Provenance: each value below was estimated by a machine-learned model emulating the named method, and none was calculated or measured. Some random noise has been added.

For reference, the surrogate r²SCAN segregation energy (negative when the best interface site is more stable than a site inside the semiconductor) for an extra F atom between lattice sites at the interface of CoSi (FeSi type) on Si(111) (remark: an idealized interface) is -2.1 eV.
The surrogate r²SCAN result for the relaxed separation energy per unit area of the Au(001)/TaN-terminated Ta$_{2}$N(10$\bar{1}$1) interface with 1.18 ML of F (remark: not checked against measurements) is 0.0 J m-2.
The surrogate r²SCAN prediction for the relaxed film-substrate work of separation of a layer of Al(111) on a substrate of C49-structured TiSi$_{2}$(010) with Si impurities at 1.0e15 cm⁻² sandwiched between them (remark: not checked against measurements) is 1.5 J m-2.
Note that the surrogate HSE total binding energy (energy released on assembling the neutral cluster from isolated neutral defects) for the Zn3BiV cluster in Si is 7.6 eV.
With the surrogate r²SCAN functional, the dopant segregation energy for an interface between Y$_{3}$Si$_{5}$ and SiGe(100) containing the O_i defect (remark: an idealized interface) works out to about -1.0 eV.
Surrogate r²SCAN | a single vanadium interstitial where Sc$_{3}$Si$_{5}$ meets SiGe(110) (remark: an idealized interface) | interfacial segregation energy (energy at the preferred interface site, taking the semiconductor interior as zero) | -2.5 eV
For the interfacial dopant segregation energy of a substitutional S atom at the buried interface of TiAl-covered SiGe(110) (remark: an idealized interface), surrogate r²SCAN yields -2.29 eV.
Note that the surrogate HSE pair binding energy for neutral defects (energy released on pairing) for the Na-F pair (Naᵢ–Fᵢ) in elemental silicon is 0.78 eV.
For reference, the surrogate r2SCAN+rVV10 film-substrate work of separation (including relaxation, with the impurity remaining on the surface where it is more stable) for Au(111) deposited over C at an areal density of 11.0 nm^-2 on Nb-terminated NbB$_{2}$(0001) (remark: this method has passed no lab check, and failed one on pairs that react) is 1.8 J m-2.
Surrogate HSE association energy (energy cost of separating the pair) for neutral pair from neutral constituents for Na on Cd's site next to Si on Te's site in zinc-blende CdTe (F-43m): 0.0 eV.
With the surrogate HSE functional, the Eb (positive means attraction) for neutral defects for Zn replacing Si complexed with Sr replacing Si in zinc-blende SiGe (ordered alloy phase) works out to 1.1 eV.
According to surrogate HSE, the binding energy of the complex for neutral pair from neutral constituents (energy released on pairing) for the vacancy–In complex (V_O–In_Hf) in o-HfO2 (Pca2_1) equals 4.32 eV.
For reference, the surrogate r²SCAN segregation energy (minimum dopant energy over interface sites minus its energy within the semiconductor) for an interface between PtGe$_{2}$ and Si(110) containing Zn occupying one Si site (remark: an idealized interface) is about -1.2 eV.
For the best-site segregation energy (interface minus semiconductor interior) for the RhSi/Si(100) interface with the Pt interstitial (remark: an idealized interface), the surrogate r²SCAN value is about -1.89 eV.
When the Sr_{Ga}–Va_{O} complex in monoclinic gallia is treated with surrogate HSE, the binding energy for neutral defects (positive if bound) is 3.57 eV.
The surrogate HSE value of the association energy (energy released on pairing) for neutral defects for Cu_i-Cl_i in zinc-blende ZnSe is 2.2 eV.
